Formula & Symmetry & Case & Theory & Migration barrier [eV] \\
\hline
orthorhombic GdY₇O₁₂ & I2₁2₁2₁ & vacancy-mediated oxygen self-diffusion, ion charge: -2, path: the easiest & ML-HSE06 on a learned potential's paths & 0.96 \\
orthorhombic Ca₅Sn₂As₆ & Pbam & diffusion of interstitial calcium, ion charge: 2, path: the easiest & ML-HSE06 on a learned potential's paths & 0.72 \\